Surrogate-model predictions.

ML-DFT-r2SCAN predicts that Gd8Mg2ScIn3Co6 (No. 119) has an abs((N_↑ − N_↓)/(N_↑ + N_↓)) at EF of 3 %.
ML-DFT-r2SCAN gives Mg2CdRuO5 (No. 99) an abs((N_↑ − N_↓)/(N_↑ + N_↓)) at EF of 22 %.
ML-DFT-r2SCAN gives Si2Ni5As2 (P4/mmm) an abs((N_↑ − N_↓)/(N_↑ + N_↓)) at EF of 4 %.
ML-DFT-r2SCAN gives Ir2Pd3Pb (No. 47) an abs((N_↑ − N_↓)/(N_↑ + N_↓)) at EF of 3 %.